Properties predicted by machine learning for known or invented materials:

K2CeUO6 (Fm-3m) by ML-r²SCAN with spin–orbit coupling → conduction spin splitting coefficient α 0.0000 eV Å
YInF6 (R-3) by ML-r²SCAN with spin–orbit coupling → conduction spin splitting coefficient α 0.0000 eV Å
C16H13N3S (P-1) by ML-r²SCAN with spin–orbit coupling → conduction spin splitting coefficient α 0.0000 eV Å
HfLa2N2Se2 (I4/mmm) by ML-r²SCAN with spin–orbit coupling → conduction spin splitting coefficient α 0.0000 eV Å
O17H16N2 (P-1) by ML-r²SCAN with spin–orbit coupling → conduction spin splitting coefficient α 0.0000 eV Å
AlGa2AsTe3 (Cm) by ML-r²SCAN with spin–orbit coupling → conduction spin splitting coefficient α 0.5087 eV Å
pyrochlore Ce2La2O7 by ML-r²SCAN with spin–orbit coupling → conduction spin splitting coefficient α 0.0000 eV Å
C15H10B2N2O2 (P-1) by ML-r²SCAN with spin–orbit coupling → conduction spin splitting coefficient α 0.0000 eV Å